According to ML-HSE06, amorphous Y49Si30Mg21 oxide (remark: a learned potential made the glass) has an estimated gap with tail states of 5.37 eV.
According to ML-r2SCAN, Pt/Ta site exchange in Pt6Ni5Ta (space group Immm, No. 71) (charge: 0) has an energy to exchange two nearby atoms of 0.84 eV.